Within ML-DFT (r2SCAN), a single P ↔ Hf site swap in monoclinic Hf₂FeP (space group P2₁/m, monoclinic) (charge: 0) is found to have an energy to exchange two nearby atoms of 4.7 eV.
Within ML-DFT (r2SCAN), a single Al ↔ Au site swap in tetragonal Y₅AuAl₄ (space group P4/mmm, tetragonal) (charge: 0) is found to have an energy to exchange two nearby atoms of 0.1 eV.
Within ML-DFT (r2SCAN), a single Al ↔ Sr site swap in cubic Sr₃Au₂Al₂O₅ (space group I2₁3, cubic) (charge: 0) is found to have an energy to exchange two nearby atoms of 4.9 eV.
A single Ru ↔ Sc site swap in tetragonal Sc₂OsRu (space group I4̄2m, tetragonal) (charge: 0) was studied in ML-DFT (r2SCAN), where its energy to exchange two nearby atoms equals 2.2 eV.
Within ML-DFT (r2SCAN), a single Zn ↔ Sc site swap in tetragonal ScZn₂ (space group I4/mmm, tetragonal) (charge: 0) is found to have an energy to exchange two nearby atoms of 1.9 eV.
Within ML-DFT (r2SCAN), a single Cu ↔ Sc site swap in orthorhombic Sc₂CuIn₃ (space group Pmm2, orthorhombic) (charge: 0) is found to have an energy to exchange two nearby atoms of 1.4 eV.
Within ML-DFT (r2SCAN), a single Fe ↔ Ni site swap in tetragonal VFeNi₆ (space group P4/mmm, tetragonal) (charge: 0) is found to have an energy to exchange two nearby atoms of 0.1 eV.
A single Na ↔ Bi site swap in trigonal NaIn₄Bi₃ (space group P3̄m1, trigonal) (charge: 0) was studied in ML-r²SCAN+rVV10, where its energy to exchange two nearby atoms equals 0.9 eV.